Estimates, from a fitted model

Columns: ML-estimated thermal conductivity [W/(m K)]; ML-estimated bulk modulus [GPa]; ML-estimated Young modulus [GPa]; ML-estimated formation enthalpy [eV/at.]; ML-estimated highest optical mode frequency [THz]
Na8GeS6 1.6, 29.8, 36.5, -1.2, 11.1
Sr9La2Sb8 1.1, 39.2, 56, -1.2, 4.81
Sr0.96Be0.04Te 3.6, 37.8, 54, -1.9, 5.26
Li0.93Ag0.07InSe2 2.9, 35.0, 40.1, -0.9, 10.4
ZnSnAs0.56P1.44 3.8, 68, 96, -0.29, 10.4
Al0.13Ga0.87N 29, 200, 277, -0.8, 22.1
Mg8Sn3Si 3.8, 44.9, 82, -0.26, 7.63
GePS3 2.8, 17.7, 29.5, -0.34, 16.1
CaCdPF 2.7, 67, 91, -1.9, 10.3
Rb3VSe4 0.73, 16.8, 17.0, -1.2, 11.0
Hg0.76Cd0.24Se 1.0, 53, 40.2, -0.32, 5.53
Sr0.4Ba0.6Ge2PbO6 1.3, 72, 88, -2.1, 26.2
K2NbAgSe4 0.79, 17.9, 19.7, -1.0, 9.23
NaSnF5 2.7, 28.1, 40.9, -2.8, 19.8
RbLu7Se11 1.7, 49.3, 62, -2.0, 6.43
Sc2Ti2O7 3.2, 195, 258, -3.6, 24.5
EuTl2CO6 2.2, 99, 83, -1.8, 36.8
BeSiP2 65, 105, 175, -0.50, 18.4
C0.97Si0.03 758, 383, 928, 0.00, 41.7
KYI4O12 1.1, 32.2, 44.6, -1.0, 24.4
Tl2Co3Re6O18 3.6, 153, 162, -1.5, 23.6
Ti2PdP2 6.2, 156, 205, -1.1, 12.9
tetragonal ZnSnP1.85As0.15 (#122) 5.0, 70, 100, -0.30, 10.7
Ti6RhP2 15, 157, 236, -0.9, 12.5